Rough figures, taken from calculations and perturbed at random

Crystal, System, Functional, Remark, Result
monoclinic HfO2, complex of one Sc atom in place of a host Hf atom and the S_O substitutional defect at nearest-neighbour separation, approximate HSE06, a level of S_O–Sc_Hf may be missing, transition level below conduction band (+1/-1) 3.39 eV
cuprite (Cu2O), first-neighbour pair formed by a vacancy on the O sublattice and substitutional Cl on the O site, approximate HSE06, -, transition level below conduction band (0/-1) 0.24 eV
4H-SiC, S_C-S_C pair, approximate HSE06, S_C–S_C(+4) may not be converged, transition level below conduction band (+4/+3) 1.61 eV
2H-MoS2, rhenium at a molybdenum site paired with a V_S vacancy, approximate HSE06, -, +1/0 level below the conduction band minimum 1.73 eV